Estimates for ideal, clean interfaces

Na(100)/Hf₂Si(001); ML-predicted r2SCAN+rVV10; work per unit area to separate the interface into two free surfaces 1.16 J m⁻²
TlInTe₂(110)/BaZrN₂(001); ML-predicted r2SCAN+rVV10; work per unit area to separate the interface into two free surfaces 0.68 J m⁻²
ZrGe₂(010)/Cs₂PbCl₆(100); ML-predicted r2SCAN+rVV10 (remark: this method failed a lab check: work of separation); work per unit area to separate the interface into two free surfaces 0.32 J m⁻²
NbPd₃(101)/SrBi₂O₄(100); ML-predicted r2SCAN+rVV10 (remark: this method failed a lab check: work of separation); work per unit area to separate the interface into two free surfaces 1.8 J m⁻²
CoSi₂(110)/rock-salt NbN(100); ML-predicted r2SCAN+rVV10; work per unit area to separate the interface into two free surfaces 2.41 J m⁻²
Cr(110) on a Mo₂B(101) substrate; ML-predicted r2SCAN+rVV10 (remark: this method has passed no lab check, and failed one on pairs that react); reversible work per unit area to separate the interface into two free surfaces 4.3 J m⁻²
P42/mnm IrO2(100) on P6422 TaSi2(10-11); ML-predicted r2SCAN+rVV10; work per unit area to separate the interface into two free surfaces 4.85 J m⁻²
TbVO₄(100)/BaSnF₆(112̄0); ML-predicted r2SCAN+rVV10; work per unit area to separate the interface into two free surfaces 0.62 J m⁻²